Values estimated by a neural network for real and hypothetical materials.

TiO2(112) [I4_1/amd] deposited on Ba2ZnN2(001) / ML-r²SCAN+rVV10 (remark: this method failed a lab check) / work of separation 0.90 J/m²
Im-3m Li(110) on Fm-3m HoAs(100) / ML-r²SCAN+rVV10 (remark: this method failed a lab check) / work of separation 1.15 J/m²